{"compound": "Mg₆Ag₃Bi₂AuS₁₂", "space_group": "P-43m, #215", "method": "ML-HSE06 hybrid DFT", "estimated E_gap [eV]": 0.7}
{"compound": "FeLa4CuO8", "space_group": "Cmmm", "system": "(110) surface", "method": "ML-r2SCAN meta-GGA", "valence band maximum below the vacuum level [eV]": 3.0}
{"compound": "YDS", "space_group": "P2₁/c, #14", "system": "Cl_O defect", "method": "ML-r2SCAN with HSE06 band edges", "remark": "further charges may be stable", "(0/+) thermodynamic transition level above the valence band edge [eV]": 5.3}
{"compound": "MnP₄CO₁₄", "space_group": "R-3, #148", "system": "neutral Va_O defect, oxygen chemical potential at its upper limit", "method": "ML-r2SCAN+U", "defect formation energy [eV]": 1.1}
{"compound": "Cu2InAlS4", "space_group": "No. 121", "system": "neodymium-for-indium substitution, in the growth limit that most favours this defect", "method": "ML-r2SCAN with HSE06 band edges", "remark": "further charges may be stable", "formation energy ΔEf with the Fermi level at the center of the bandgap [eV]": 1.0}
{"compound": "barium orthosilicate", "space_group": "Pmc2₁, #26", "system": "Oᵢ defect", "method": "ML-r2SCAN with HSE06 band edges", "remark": "further charges may be stable", "(-/0) thermodynamic transition level above the valence band edge [eV]": 2.7}
{"compound": "Nb₁₉Pt₅(123)", "space_group": "Pmmm, #47", "method": "ML-r2SCAN meta-GGA", "E_surf [J/m²]": 2.6}
{"compound": "Sc₂SbS₅", "space_group": "P1, #1", "method": "ML-r2SCAN+rVV10", "enthalpy of formation [eV atom⁻¹]": -1.4}
{"compound": "amorphous molybdenum-nickel-copper (49 at.% Mo, 36 at.% Ni and 15 at.% Cu)", "method": "ML-r2SCAN meta-GGA", "remark": "a learned potential made the glass", "density [g/cm3]": 9.7}
{"compound": "WCoSi₆", "space_group": "P-6m2, #187", "method": "ML-r2SCAN meta-GGA", "estimated E_gap [eV]": 0.0}
{"compound": "Ra₂MnSi₂O₇", "space_group": "P-42₁m, #113", "method": "ML-HSE06 hybrid DFT", "estimated E_gap [eV]": 4.2}
{"compound": "lithium orthoniobate(120)", "space_group": "Pmn2₁, #31", "system": "from the bulk band edges", "method": "ML-HSE06 hybrid DFT", "valence band maximum below the vacuum level [eV]": 7.6}
{"compound": "Ag₂Te₃O₈", "space_group": "P2₁/c, #14", "method": "ML-r2SCAN meta-GGA", "remark": "without LO-TO splitting", "ω_max(Γ) [cm^-1]": 740}
{"compound": "Nb₂Re₃C₄", "space_group": "C2/m, #12", "method": "ML-r2SCAN, quasi-harmonic to first order", "mean linear thermal expansion coefficient at room temperature from r2SCAN [10⁻⁶/K]": 5}
{"compound": "amorphous Hf₂₁.₇Sc₁₃.₉O₆₄.₃", "method": "ML-r2SCAN with HSE06's shift", "remark": "a learned potential made the glass; this method failed a lab check", "estimated Tauc gap [eV]": 5.4}
{"compound": "Y2ZrN3", "space_group": "I4/mmm", "method": "ML-DFT (PBEsol)", "estimated E_gap [eV]": 0.0}